Estimated by a model fitted to DFT

As(i) [-1] in SiC (3C) was studied in estimated r2SCAN, where its energy barrier for diffusion (excluding formation) equals 1.74 eV.
Within ML-predicted HSE06, a complex of a Be_Zr substitution and a W atom occupying a Zr site in baddeleyite (ZrO2) is found to have a binding energy of the pair in charge state +2 of 0.53 eV.
Within surrogate HSE06, one S atom in place of a host N atom as a nearest neighbour of Lu substituting for Ga in wurtzite GaN is found to have a binding energy for all-neutral constituents of -0.16 eV.
Within estimated r2SCAN, P on the N site paired with a N vacancy carrying total charge -1 in wurtzite AlN is found to have a migration barrier of 4.94 eV.
A complex of Y substituting for Hf and interstitial N in monoclinic HfO2 (space group P21/c) was studied in estimated HSE06, where its binding energy of the pair in charge state -4 equals -0.35 eV.
La substituting for Zr directly beside the Cd_Zr substitutional defect in HfZrO4 (space group Pc) (an ordered alloy) was studied in ML-estimated HSE06, where its binding energy for Cd_Zr(0) + La_Zr(0) → Cd_Zr–La_Zr(0) equals 0.79 eV.
A complex of substitutional chlorine on the oxygen sublattice and a Ta_Al substitution in α-Al2O3 was studied in ML-HSE06 (remark: shallow levels aren't counted), where its 0/-1 ionization level above the VBM equals 6.83 eV.
Within surrogate HSE06, a nearest-neighbor pair of a nitrogen atom at an interstitial site and tin substituting for silicon in α-quartz SiO2 is found to have an energy lowering upon pairing, Sn_Si(0) + N_i(+1) → Sn_Si–N_i(+1) of 0.34 eV.